Estimates, from a fitted model

Columns: ML-estimated band gap E_g [eV]; ML-estimated Young's modulus [GPa]; ML-estimated volume per atom [Å³ per atom]; ML-estimated dielectric constant; ML-estimated highest phonon frequency [meV]
MoMnSO6 is 3.00, 54, 13.80, 9, 140
C14H10Br2N3 is 2.16, 13.8, 11.76, 4.0, 420
MnPO3 is 5.46, 103, 11.83, 8, 140
BaZnSeO (space group P63mc) is 3.12, 72, 22.5, 12, 72
Rh2CuIn2BaS8 is 1.18, 80, 20.6, 14, 45
BaTmTe5Ag5 is 0.86, 43.7, 27.8, 15, 21
lithium magnesium sodium telluride (LiMgNaTe2) (space group P-3m1, No. 164) is 2.79, 32.2, 27.6, 12, 39
Sb2Ni3S8 is 0.82, 68, 18.79, 18, 50
bismuth indium selenide (Bi1.96In0.04Se3) is 0.46, 46.8, 28.4, 90, 22
AlP0.97As0.03 is 2.42, 123, 20.5, 10, 56
K0.72Na0.28AsSe2 is 1.92, 23.9, 28.7, 13, 35
molybdenum iron sulfide (Mo0.97Fe0.03S2) is 1.80, 97, 17.59, 13, 57
KFeW2O8 is 2.50, 58, 16.25, 10, 120
Rb2SnBr5.51I0.49 is 2.30, 16.0, 35.3, 8, 27
cadmium zinc selenide (Cd0.92Zn0.08Se) is 1.77, 44.7, 27.6, 10, 26
Ba2Sb2Se3O2 is 1.74, 48.8, 26.2, 35, 76
lithium titanium thallium sulfide (Li2TiTl2S4) is 2.15, 33.8, 22.9, 18, 60
Li1.9K0.1TeWO6 is 4.05, 75, 12.63, 14, 120
Yb0.3Lu0.7VO4 is 3.61, 152, 12.94, 11, 120
tantalum nickel lead oxide (TaNiPb2O6) is 2.45, 159, 12.75, 79, 97
BaLi2Sn0.94Ge0.06S4 is 3.11, 51, 23.4, 10, 53
NaLiZnSe2 is 2.66, 51, 21.0, 11, 44
WSe1.5Te0.5 is 1.43, 84, 21.6, 13, 38
O2Pd0.5Si0.5 is 1.89, 112, 12.13, 6.5, 120
MnSn2O4 is 2.27, 80, 14.55, 12, 83
cesium tin mercury oxide (Cs2Sn2Hg3O8) is 2.82, 50, 19.18, 10, 92
cadmium indium iodide (CdInI3) is 2.39, 22.6, 36.4, 20, 18
Nb4K2Se4O19 is 3.61, 70, 15.21, 27, 120
K3Te2HCO13 is 3.81, 39.8, 14.77, 7.5, 220
strontium bismuth oxide (Sr3BiO) is 0.92, 80, 27.7, 22, 31
Mn7GeO12 is 1.68, 158, 10.29, 15, 86
S2Br is 2.46, 15.3, 28.1, 5.6, 61